## monolayer PdSe2 on Cu3Au(111)
ML-r2SCAN+rVV10 results
unrelaxed work of separation: 1.5 J/m²

## FeGa6 in R-3m
ML-r²SCAN results
plasma frequency: 3.6 eV

## Cs$_{2}$TlMnCl$_{6}$ in Fm-3m, No. 225
ML-HSE results
predicted band gap: 0.0 eV

## junction between β-(Al$_{0.625}$Ga$_{0.375}$)$_{2}$O$_{3}$ and β-Al$_{0.25}$In$_{0.25}$Ga$_{1.5}$O$_{3}$, coherently strained to (010)-oriented β-Al$_{1.25}$In$_{0.5}$Ga$_{0.25}$O$_{3}$
an ML model of a dielectric-dependent hybrid+SOC results
remark: this method failed a lab check
hole barrier from the first layer into the second: -0.1 eV

## Mn$_{2}$Pd$_{3}$ (110) surface in Pmmn, No. 59
ML-r2SCAN+rVV10 results
surface energy: 2.0 J/m2

## ZnMn2CrO6 in P1
ML-r²SCAN results
remark: without LO-TO splitting
top optical phonon: 650 cm-1

## palladium(001)–scandium phosphate (100) interface
ML-r2SCAN+rVV10 with HSE06 band edges results
electron barrier: 2.6 eV

## Ti$_{3}$Te$_{2}$S$_{2}$ in Fm-3m, No. 225
ML-r²SCAN results
energy of formation: -1.2 eV/atom